ML estimates for possibly hypothetical materials (not simulated directly).

Compound  Space group  Case  Theory  Remark  Result
amorphous As37S40In23  -  -  ML-r²SCAN+rVV10  a learned potential made the glass  ΔE_form -0.3 eV/atom
BaxPb1−xHfO3 (x = 0.5)/BaHfxTi1−xO3 (x = 0.25) heterostructure, (001) orientation, at the in-plane lattice constant of PrScO3  -  -  an ML model of a dielectric-dependent hybrid + SOC  this method failed a lab check  Ev(Ba0.5Pb0.5HfO3) - Ev(BaHf0.25Ti0.75O3) 0.5 eV
Cs2AgBiBr6  Fm-3m  -  ML-r²SCAN+rVV10  -  estimated bandgap 1.6 eV
amorphous AlLaGeOx (Al:La:Ge = 38:36:26)  -  -  ML-DFT-r2SCAN  a learned potential made the glass  energy of formation per atom -3.1 eV/atom
K3AsSe3  P2_13  neutral K vacancy (V_K), K-rich limit  ML-r²SCAN+rVV10  -  defect formation enthalpy ΔHf 3.5 eV
AcLaNb3GeN4  P-6m2  -  ML-DFT-r2SCAN  -  plasma energy ħω_p (r2SCAN) 3.4 eV
amorphous Hf-B-P-O-N (cation ratio Hf:B:P = 47:44:9, N/(N+O) = 0.13)  -  -  ML-r²SCAN+rVV10  a learned potential made the glass  Young's modulus E 102 GPa
ScCu3(OH)6Cl3  P-3m1  -  ML-DFT-r2SCAN  without LO-TO splitting  ω_max(Γ) 3619 cm^-1
Sc8CTe4Se3  R-3m  (10-11)-oriented surface  ML-DFT-r2SCAN  -  E_surf 0.7 J/m^2
SrZrO3  Pm-3m  (2 1 0)-oriented surface, from the bulk band edges  ML-DFT-r2SCAN  -  ionization potential 4.9 eV
Mg14ZnAl  P-6m2  -  ML-DFT-r2SCAN  -  estimated bandgap 0.0 eV
MnRuGa6  Cmmm  (0 1 0)-oriented surface  ML-r²SCAN+rVV10  -  E_surf 1.3 J/m^2
Pb5HfO8  P2/m  -  ML-DFT-HSE06  -  high-frequency dielectric constant ε∞ 5.2
LaYAu2Bi4  P4mm  Y_Au + Au_Y antisite pair, charge: 0  ML-r²SCAN+rVV10  -  swap energy ΔE_swap for two nearby atoms 2.0 eV
Lu8Hf6O23  P1  -  ML-DFT-r2SCAN  -  bulk elastic modulus 174 GPa
NaH2As3O9  P-1  H_As + As_H antisite pair, charge: 0  ML-DFT-r2SCAN  -  swap energy ΔE_swap for two nearby atoms 2.7 eV